These calculated values have been blurred a little, so none is exact

compound & symmetry & system & theory & remark & result \\
\hline
alpha-gallium nitride & - & carbon replacing nitrogen adjacent to cadmium replacing gallium ($\mathrm{C_{N}}$–$\mathrm{Cd_{Ga}}$) & approximate HSE & C_N–Cd_Ga(+4) may not be converged & transition level (+4/+2) above E$_v$ 1.37 eV \\
B1 magnesium oxide & - & gallium replacing magnesium adjacent to titanium replacing magnesium ($\mathrm{Ga_{Mg}}$–$\mathrm{Ti_{Mg}}$) & approximate HSE & - & binding energy (($\mathrm{Ga_{Mg}}$-$\mathrm{Ti_{Mg}}$)$^{-1}$ from $\mathrm{Ga_{Mg}}^{-1}$ + $\mathrm{Ti_{Mg}}^{0}$, > 0 is attractive) -0.16 eV \\
zircon (ZrSiO$_4$) & - & phosphorus replacing silicon adjacent to yttrium replacing zirconium ($\mathrm{P_{Si}}$–$\mathrm{Y_{Zr}}$) & approximate HSE & - & binding energy (($\mathrm{P_{Si}}$-$\mathrm{Y_{Zr}}$)$^{+1}$ from $\mathrm{P_{Si}}^{+1}$ + $\mathrm{Y_{Zr}}^{0}$, > 0 is attractive) -0.12 eV \\
alpha-alumina & - & lanthanum replacing aluminum adjacent to an oxygen vacancy ($\mathrm{La_{Al}}$–$\mathrm{V_{O}}$) & approximate HSE & - & binding energy (($\mathrm{La_{Al}}$-$\mathrm{V_{O}}$)$^{+1}$ from $\mathrm{La_{Al}}^{0}$ + $\mathrm{V_{O}}^{+1}$, > 0 is attractive) 1.5 eV \\
m-zirconia & - & hafnium replacing zirconium adjacent to yttrium replacing zirconium ($\mathrm{Hf_{Zr}}$–$\mathrm{Y_{Zr}}$) & approximate HSE & - & binding energy (($\mathrm{Hf_{Zr}}$-$\mathrm{Y_{Zr}}$)$^{-1}$ from $\mathrm{Hf_{Zr}}^{0}$ + $\mathrm{Y_{Zr}}^{-1}$, > 0 is attractive) 0.2 eV \\
cuprite cuprous oxide & - & interstitial fluorine ($\mathrm{F_{i}}$) diffusion, charge state -1 & approximate r²SCAN & The lowest form's or the saddle's largest moves, in the smaller cell and then in HSE06, add up to over 0.8 Å, so HSE06's value is less sure & ΔE$_m$ for 3D migration 0.16 eV \\
HfSiO4 & I41/amd & Si vacancy & approximate HSE & v_Si(0) can rearrange into a lower defect; v_Si can rearrange into a lower defect & acceptor level (0/−1) above E$_v$ 1.85 eV \\
fluorite-type calcium fluoride & - & interstitial cobalt ($\mathrm{Co_{i}}$) diffusion, charge state +1, unpaired electrons: 2 & approximate HSE & - & ΔE$_m$ for 3D migration 1.56 eV \\
cubic yttrium oxide & Ia-3 & germanium replacing yttrium adjacent to silicon replacing yttrium ($\mathrm{Ge_{Y}}$–$\mathrm{Si_{Y}}$) & approximate HSE & - & binding energy (($\mathrm{Ge_{Y}}$-$\mathrm{Si_{Y}}$)$^{0}$ from $\mathrm{Ge_{Y}}^{-1}$ + $\mathrm{Si_{Y}}^{+1}$, > 0 is attractive) 1.16 eV \\
c-silicon & - & carbon on a lattice site adjacent to an interstitial chlorine atom ($\mathrm{C_{Si}}$–$\mathrm{Cl_{i}}$) & approximate HSE & the host may rearrange around C_Si–Cl_i(0) & binding energy (neutral defects, > 0 is attractive) 0.36 eV \\
C-type scandium oxide & - & nitrogen replacing oxygen adjacent to silicon replacing scandium ($\mathrm{N_{O}}$–$\mathrm{Si_{Sc}}$) & approximate HSE & - & double donor level (+2/+1) above E$_v$ 1.88 eV \\
α-tin monoxide & - & gallium replacing tin adjacent to an interstitial hydrogen atom ($\mathrm{Ga_{Sn}}$–$\mathrm{H_{i}}$) & approximate HSE & - & binding energy (E$_F$ = E$_v$ + E$_g$/2, > 0 is attractive) 1.46 eV \\
Ga2O3 & C2/m & Na migration by the interstitial mechanism, β-phase, charge +1 & approximate r²SCAN & - & migration barrier along [0 1 0] 0.46 eV \\
bixbyite indium oxide & Ia-3 & gallium replacing indium adjacent to germanium replacing indium ($\mathrm{Ga_{In}}$–$\mathrm{Ge_{In}}$) & approximate HSE & - & binding energy (($\mathrm{Ga_{In}}$-$\mathrm{Ge_{In}}$)$^{+1}$ from $\mathrm{Ga_{In}}^{0}$ + $\mathrm{Ge_{In}}^{+1}$, > 0 is attractive) 0.38 eV \\
zinc blende gallium phosphide & - & magnesium replacing gallium adjacent to a phosphorus vacancy ($\mathrm{Mg_{Ga}}$–$\mathrm{V_{P}}$) & approximate HSE & - & acceptor level (0/−1) above E$_v$ 1.69 eV \\
diamond (carbon) & - & germanium on a lattice site adjacent to phosphorus on a lattice site ($\mathrm{Ge_{C}}$–$\mathrm{P_{C}}$) & approximate HSE & - & donor level (+1/0) above E$_v$ 4.42 eV \\
rhombohedral lanthanum aluminate & R-3c & magnesium replacing aluminum adjacent to strontium replacing lanthanum ($\mathrm{Mg_{Al}}$–$\mathrm{Sr_{La}}$) & approximate HSE & the host may rearrange around Mg_Al–Sr_La(+2) & binding energy (p-type limit, E$_F$ = E$_v$, > 0 is attractive) 0.29 eV \\
diamond-cubic germanium & Fd-3m & antimony on a lattice site adjacent to an interstitial hydrogen atom ($\mathrm{Sb_{Ge}}$–$\mathrm{H_{i}}$) & approximate HSE & - & binding energy (($\mathrm{Sb_{Ge}}$-$\mathrm{H_{i}}$)$^{0}$ from $\mathrm{Sb_{Ge}}^{+1}$ + $\mathrm{H_{i}}^{-1}$, > 0 is attractive) 0.85 eV \\
CuAu-I ordered InGaAs$_2$ & P-4m2 & sulfur replacing arsenic adjacent to an interstitial hydrogen atom ($\mathrm{S_{As}}$–$\mathrm{H_{i}}$), alloy with ordered site occupancy & approximate HSE & - & binding energy (neutral defects, > 0 is attractive) 0.66 eV \\
monoclinic HfO2 & P21/c & Mg on Hf's site next to Sn on Hf's site & approximate HSE & - & transition level (0/−2) above E$_v$ 1.27 eV \\
alpha-quartz GeO2 & P3121 & Al on Ge's site next to F on O's site & approximate HSE & - & binding energy (neutral defects, > 0 is attractive) 4.62 eV \\
zinc blende SiGe & - & phosphorus replacing silicon adjacent to an interstitial fluorine atom ($\mathrm{P_{Si}}$–$\mathrm{F_{i}}$), alloy with ordered site occupancy & approximate HSE & P_Si(+1) can rearrange into a lower defect; F_i can rearrange into a lower defect & binding energy (($\mathrm{P_{Si}}$-$\mathrm{F_{i}}$)$^{0}$ from $\mathrm{P_{Si}}^{+1}$ + $\mathrm{F_{i}}^{-1}$, > 0 is attractive) 0.37 eV \\
w-aluminum nitride & - & germanium replacing aluminum adjacent to a nitrogen vacancy ($\mathrm{Ge_{Al}}$–$\mathrm{V_{N}}$) & approximate HSE & Ge_Al–v_N(-4) may not be converged; a lower state of Ge_Al–v_N(-3) may be missing & transition level (−3/−4) above E$_v$ 5.56 eV \\
h-boron nitride & - & boron-on-nitrogen antisite adjacent to carbon replacing nitrogen ($\mathrm{B_{N}}$–$\mathrm{C_{N}}$) & approximate HSE & B_N–C_N(-3) may not be converged & binding energy (n-type limit, E$_F$ = E$_c$, > 0 is attractive) -1.87 eV \\